| Formula | Symmetry | System | Method | Average surface stress (f_xx + f_yy)/2 (positive in tension) [N/m] |
|---|---|---|---|---|
| Sc3Si5(1 3 0) | Cmcm | - | ML-r2SCAN meta-GGA | 1.67 |
| Sc4S3 | Cmmm | (110) surface | ML-r2SCAN meta-GGA | 0.95 |
| CaCoSn3(0 1 0) | Cmmm | - | ML-r2SCAN meta-GGA | 0.35 |
| BaSnSiO5 | C2/c | (110) surface | ML-r2SCAN meta-GGA | 1.64 |